Formula, Functional, Remark, Work of interfacial separation [J/m²]
rock-salt lithium hydride (100)/cubic silicon (110), ML-r2SCAN+rVV10, this method failed a lab check, 0.77
"I4mm Pb2ZrTiO6(100) [perovskite (110)] on P6/mmm AlB2(0001), fit 2", ML-r2SCAN+rVV10, this method failed a lab check, 2.10
rock-salt potassium fluoride (100)/monoclinic InGa3N4 (010) [wurtzite (11-20)], ML-r2SCAN+rVV10, this method failed a lab check, 0.86
"P-3m1 HfTe2(0001) on P63/mmc Ru(10-11), fit 3", ML-r2SCAN+rVV10, this method failed a lab check, 1.61
"orthorhombic disilicon dinitride oxide (110)/orthorhombic titanium monosilicide (210), coincidence cell 2", ML-r2SCAN+rVV10, this method failed a lab check, 1.93
"zinc-blende aluminum antimonide (110)/trigonal germanium dioxide (01-11), coincidence cell 2", ML-r2SCAN+rVV10, this method failed a lab check, 1.57
I41/amd TiO2(101) on Pm-3m CuAu3(110), ML-r2SCAN+rVV10, this method failed a lab check, 1.00
tetragonal molybdenum disilicide (101)/cubic barium stannate (110), ML-r2SCAN+rVV10, this method failed a lab check, 2.11
C15 YRh2 (110)/hexagonal palladium silicide (0001), ML-r2SCAN+rVV10, this method failed a lab check, 3.69
wurtz-stannite Cu2MgSiS4 (010)/hexagonal tantalum diboride (0001), ML-r2SCAN+rVV10, this method failed a lab check, 2.40
monoclinic Nb2Se (001)/β-WP2 (010), ML-r2SCAN+rVV10, this method failed a lab check, 1.18
monoclinic Nb2Se3 (10-1)/orthorhombic nickel monosilicide (001), ML-r2SCAN+rVV10, this method failed a lab check, 0.99
antifluorite lithium oxide (111)/titanium dioxide (112) (I4_1/amd), ML-r2SCAN+rVV10, this method failed a lab check, 0.47
tetragonal tellurium dioxide (101)/orthorhombic antimony trisulfide (100), ML-r2SCAN+rVV10, this method failed a lab check, 0.30
cubic sodium chloride (100)/orthorhombic strontium carbonate (101), ML-r2SCAN+rVV10, this method failed a lab check, 0.40
hexagonal palladium silicide (11-21)/hexagonal ruthenium (10-11), ML-r2SCAN+rVV10, this method failed a lab check, 4.26